Machine-learning estimates, not calculations

BN (F-43m), La on B's site next to Sn on B's site by ML-predicted HSE06 => binding energy, neutral complex from neutral partners 0.29 eV
2H-MoS2 (P63/mmc), Ga on Mo's site next to interstitial Ni by surrogate HSE06 => equilibrium binding energy at mid-gap 1.38 eV
wurtzite GaN (P63mc), one Be atom in an interstitial position and an interstitial Be atom side by side by ML-HSE06 => binding energy with pair and constituents neutral -0.05 eV
2H-WS2 (P63/mmc), Hf at a site normally held by W paired with the C interstitial at nearest-neighbour distance by ML-estimated HSE06 => neutral complex dissociation energy 2.97 eV
4H-SiC (P63mc), Ag on C's site next to vanadium (V, which isn't a vacancy) on C's site by ML-estimated HSE06 (remark: shallow levels aren't counted) => charge-state transition level (-/2-) referenced to the VBM 2.33 eV
α-quartz SiO2, Nb_Si substitutional defect in the first coordination shell of the P-on-Si substitution by ML-estimated HSE06 (remark: shallow levels aren't counted) => E(+1/0) − E_VBM 4.67 eV
monoclinic HfO2, Mn on Hf's site next to Y on Hf's site by surrogate HSE06 => binding energy for Mn_Hf(-1) + Y_Hf(-1) → Mn_Hf–Y_Hf(-2) -0.01 eV
wurtzite BeO, In on Be's site next to a vacancy of Be by ML-predicted HSE06 => binding energy (positive if they attract) (Fermi level at the valence band's top) 0.14 eV
Si3N4 (P63/m), migration of interstitial C, β-phase, charge -2 by ML-estimated r2SCAN => migration barrier 0.97 eV
alpha-Al2O3, lutetium in place of one aluminum atom paired with a nitrogen atom occupying an oxygen site by ML-predicted HSE06 (remark: shallow levels aren't counted) => +1/0 thermodynamic level (from VBM) 1.72 eV
diamond-cubic Ge, N on Ge's site next to P on Ge's site by estimated HSE06 => pair binding energy at total charge 0 1.1 eV
cuprite Cu2O, complex of Zr at a Cu site and a H interstitial by ML-HSE06 (remark: shallow levels aren't counted) => charge transition level (+2/+1) below the conduction band minimum 1.95 eV
monoclinic ZrO2, complex of Re at a site normally held by Zr and an extra Li atom between lattice sites at nearest-neighbour separation by estimated HSE06 => pair binding energy at total charge -2 0.82 eV
wurtzite AlN, Mg_Al-Se_N pair by ML-predicted HSE06 => Fermi-level-dependent binding energy at the conduction band's bottom 0.51 eV
Si (Fd-3m), Co on interstitial sites with charge +3, diamond-cubic by ML-HSE06 => migration barrier 1.08 eV
β-Ga2O3 (C2/m), nearest-neighbor pair of a Nb_Ga substitution and a Mo_Ga substitution by ML-HSE06 => binding energy (positive if they attract) (Mo_Ga(+1) + Nb_Ga(+2) → Mo_Ga–Nb_Ga(+3)) -0.58 eV
HfSiO4, Se on O moving with a neighbouring V_O carrying total charge -2, zircon-type by estimated HSE06 => diffusion barrier 4.61 eV
zinc-blende ZnS, vacancy of S next to interstitial Fe by surrogate HSE06 => binding energy when E_F lies at the conduction band's bottom 1.34 eV
ZnTe (F-43m), extra H atom between lattice sites immediately neighbouring substitutional Sr on the Zn site by ML-predicted HSE06 => binding energy (positive if they attract) (Sr_Zn(0) + H_i(-1) → Sr_Zn–H_i(-1)) 0.19 eV
zinc-blende CdTe, vacancy-mediated S_Te (V_Te partner) in charge state -2 by ML-estimated HSE06 => migration enthalpy 1.88 eV
ZB GaAs, Li at an interstitial site directly beside a single Ag atom replacing Ga by surrogate HSE06 => charge-neutral pair binding energy 1.65 eV
bixbyite diindium trioxide (Ia-3), vanadium in an interstitial position paired with substitutional gallium on the indium site by ML-estimated HSE06 (remark: shallow levels aren't counted) => transition level below conduction band (+3/+2) 0.55 eV
Hf0.5Zr0.5O2 in hafnia's polar orthorhombic form, with Hf and Zr in alternate (001) planes, W on the Hf sublattice paired with substitutional Lu on the Zr site at nearest-neighbour distance by estimated HSE06 (remark: shallow levels aren't counted) => transition level above valence band (0/-1) 3.67 eV
TiO2 (P42/mnm), Se_O–V_O pair [0], rutile by ML-predicted r2SCAN => migration enthalpy 2.36 eV
ZB InP, indium substituting for phosphorus paired with a copper atom at an interstitial site by surrogate HSE06 => binding energy (positive if they attract) (In_P(-2) + Cu_i(+1) → In_P–Cu_i(-1)) 0.9 eV
C (Fd-3m), Be_C-Fe_i pair by surrogate HSE06 => binding energy for Be_C(0) + Fe_i(+2) → Be_C–Fe_i(+2) 4.27 eV